These calculated values have been blurred a little, so none is exact

Task: estimate the approximate HSE06 result for a vacancy on the O site beside substitutional In on the Hf sublattice in monoclinic HfO2.
Answer: binding energy (positive if they attract) (In_Hf(-1) + v_O(-2) → In_Hf–v_O(-3)) 1.58 eV